Surrogate-model predictions

film of As2S3 (010) on BiOI (001) by ML-predicted r²SCAN+rVV10 → interface separation energy 0.2 J m-2
Fm-3m Cu(110) on Im-3m Cr(110) by ML-predicted r²SCAN+rVV10 → interface separation energy 3.6 J m-2